Predictions of a model fitted to DFT for materials that may not exist (not calculations).

Q: What does ML-r²SCAN give for a (100) slab of SO2F2 (P4_12_12) (from the bulk band edges)?
A: The ionization energy is 9.2 eV.

Q: What does ML-r2SCAN+D3 give for Ge0.08Sb0.16Te0.31Se0.19S0.26 glass (remark: a learned potential made the glass)?
A: The formation energy is -0.1 eV/atom.

Q: What does ML-r²SCAN give for amorphous As58Sc35Ti7 oxynitride with 8% N (remark: a learned potential made the glass)?
A: The formation energy is -2.4 eV/atom.

Task: estimate the ML-r2SCAN+rVV10 result for bcc Na(111) on orthorhombic ScAlN2(010) [wurtzite (10-10)] (remark: this method failed a lab check).
Answer: work of separation 0.9 J/m²

Q: What does ML-r²SCAN give for a (001) slab of Co4Sb (P2/m)?
A: The adsorption energy of Cl by r2SCAN is -0.2 eV.

Q: What does ML-r2SCAN+rVV10 give for Pm-3m LuPd(111) on Fm-3m Li2S(111) (remark: this method failed a lab check)?
A: The work of separation is 1.0 J/m².

Task: estimate the ML-r²SCAN result for In0.49Ga0.47Zn0.04Ox glass (remark: a learned potential made the glass).
Answer: static dielectric constant 14

Q: What does ML-HSE06 give for NaGaTiO4 (Pnma)?
A: The predicted band gap is 4.6 eV.

Q: What does ML-r²SCAN give for La12ZrIn2Ag2Pd14 (R-3m)?
A: The plasma frequency is 2.7 eV.

Task: estimate the ML-r²SCAN result for BiGeSe2I (P6_3mc).
Answer: formation energy -0.4 eV/atom

Task: estimate the ML-r2SCAN+rVV10 result for single-layer Bi2Se3/ZrC(100).
Answer: unrelaxed work of separation 0.6 J/m²

Task: estimate the ML-r2SCAN+rVV10 result for the ζ-Fe2N-type W2C(111)–Cd(0001) interface (remark: this method failed a lab check).
Answer: work of separation 2.2 J/m²

Task: estimate the ML-PBEsol result for Cr2FeSi2 (C2/m).
Answer: formation energy -0.4 eV/atom

Q: What does ML-r2SCAN+rVV10 give for single-layer HfSe2/Pt(110)?
A: The unrelaxed work of separation is 1.5 J/m².

Q: What does ML-r²SCAN give for a (10-10) slab of SrLa2Pd3Pt18 (R3m)?
A: The surface energy is 1.6 J/m2.

Task: estimate the ML-HSE06 result for Li2CuW2O8 (P-1).
Answer: predicted band gap 3.8 eV

Q: What does ML-HSE06+SOC give for the interface of MgS1−xTex (x = 0.625) with Al0.375Ga0.625As0.625Sb0.375, strained to CdS0.375Te0.625 (001) (remark: this method failed a lab check)?
A: The hole barrier from the first layer into the second is -1.3 eV.

Q: What does ML-r2SCAN+rVV10 give for WMoSr4 (Pmn2_1)?
A: The formation energy is 0.2 eV/atom.

Task: estimate the ML-r2SCAN+rVV10 result for amorphous As5Se50S45 (remark: a learned potential made the glass).
Answer: Young's modulus 11 GPa

Q: What does ML-r2SCAN with HSE06 band edges give for the Y3Si5/GaN(000-1) metal-semiconductor junction (remark: this method failed a lab check)?
A: The electron barrier is 0.1 eV.

Q: What does ML-r2SCAN+rVV10 give for Cmcm TiSi2(010) on Pnma ThS2(001) (remark: this method failed a lab check)?
A: The work of separation is 1.6 J/m².

Task: estimate the ML-r²SCAN result for the Pt3W/HfSiO4 interface, with 7 O/nm² at the interface (remark: a learned potential made the glass; this method failed a lab check).
Answer: effective work function 6.1 eV

Task: estimate the ML-r²SCAN result for Zr2Ni12Si7 (R-3m).
Answer: predicted band gap 0.0 eV

Q: What does ML-HSE06 give for Cd14AuScZr2Ti14O48 (R3)?
A: The predicted band gap is 3.3 eV.